Predictions of a model fitted to DFT for possibly hypothetical materials (not calculations)

At the ML-r²SCAN level, Sc14NiGe2P4Se7 [C2/m] shows a least unscreened plasma energy over polarisations of 1.86 eV.
At the ML-r²SCAN level, orthorhombic TiNbPtAl [#47] shows a least unscreened plasma energy over polarisations of 4.50 eV.
According to ML-r²SCAN, Ba5Zn2Ga [I4/mcm] has a least unscreened plasma energy over polarisations of 1.44 eV.
According to ML-r²SCAN, orthorhombic VIn2 [#63] has a least unscreened plasma energy over polarisations of 1.86 eV.
According to ML-r²SCAN, hexagonal Zr4ZnAlC2 [#187] has a least unscreened plasma energy over polarisations of 1.69 eV.
According to ML-r²SCAN, orthorhombic ScRhFeAu [#47] has a least unscreened plasma energy over polarisations of 3.78 eV.
At the ML-r²SCAN level, cubic TaNi4Ag [#216] shows a least unscreened plasma energy over polarisations of 2.89 eV.
At the ML-r²SCAN level, monoclinic Ca2Ti3Pt2 [#12] shows a least unscreened plasma energy over polarisations of 1.62 eV.
According to ML-r²SCAN, monoclinic SrFe2Sb2 [#12] has a least unscreened plasma energy over polarisations of 0.96 eV.
At the ML-r2SCAN+rVV10 level, orthorhombic Ag4PdTe3 [#65] shows a least unscreened plasma energy over polarisations of 2.28 eV.
According to ML-r²SCAN, tetragonal La2Pt4GaTa3 [#115] has a least unscreened plasma energy over polarisations of 1.93 eV.
According to ML-r²SCAN, orthorhombic HfPd5Au6 [#71] has a least unscreened plasma energy over polarisations of 3.91 eV.
At the ML-r2SCAN+rVV10 level, monoclinic SnAs2P [#6] shows a least unscreened plasma energy over polarisations of 2.09 eV.
According to ML-r²SCAN, Li4AuIr [P4/mmm] has a least unscreened plasma energy over polarisations of 3.16 eV.
At the ML-r²SCAN level, rhombohedral RaHf7ScAg8B7 [#160] shows a least unscreened plasma energy over polarisations of 1.56 eV.
At the ML-r²SCAN level, tetragonal Sr2PdIn8 [#123] shows a least unscreened plasma energy over polarisations of 4.35 eV.
At the ML-r²SCAN level, BaInPb [Pnma] shows a least unscreened plasma energy over polarisations of 2.21 eV.
At the ML-r²SCAN level, hexagonal Sc4C2SSe [#187] shows a least unscreened plasma energy over polarisations of 0.66 eV.
According to ML-r²SCAN, BaMgRu2Ge2 [P4mm] has a least unscreened plasma energy over polarisations of 1.47 eV.
At the ML-r²SCAN level, hexagonal La6CoPd2 [#189] shows a least unscreened plasma energy over polarisations of 2.14 eV.
According to ML-r²SCAN, monoclinic Ba2MgZn8Ag [#8] has a least unscreened plasma energy over polarisations of 3.20 eV.
At the ML-r²SCAN level, monoclinic Mg6Ga3NiTe3Pt [#12] shows a least unscreened plasma energy over polarisations of 1.60 eV.
According to ML-r²SCAN, monoclinic La4SiSeS2 [#10] has a least unscreened plasma energy over polarisations of 3.41 eV.
At the ML-r²SCAN level, tetragonal diiron silicide [#139] shows a least unscreened plasma energy over polarisations of 4.68 eV.